Rough figures, taken from calculations and perturbed at random

Within approximate r2SCAN, ruthenium diffusing interstitially in zinc blende ZnSe in F-43m (charge state +2) (remark: The program warned of excitonic_instability at the lowest form or on the highest hop, so an electronic state may not be the lowest; At the highest saddle the closed shell isn't the lowest electronic state; If the spin changes on the way, to 2 unpaired electrons, the barrier in r2SCAN in the smaller cell could be as low as 1.50 eV; If the spin changes on the way, to 4 unpaired electrons, the barrier in r2SCAN could be as low as 1.34 eV) is found to have a 3D migration barrier of 2.04 eV.
Within approximate r2SCAN, migration of the S_{As}–V_{As} pair in zinc blende AlAs in F-43m (charge state +2) (remark: The guest and the vacancy have formal charges of one sign, so they may repel, and be kept together only by the definition) is found to have a 3D migration barrier of 2.46 eV.
Within approximate r2SCAN, hydrogen diffusing interstitially in zinc blende BN in F-43m (charge state -1) is found to have a 3D migration barrier of 1.32 eV.